Estimated by a model fitted to DFT

## film of Cu₂CdGeTe₄(110) on SnF₃(110)
ML-r2SCAN+rVV10 results
ideal work of separation (W_sep): 0.3 J/m^2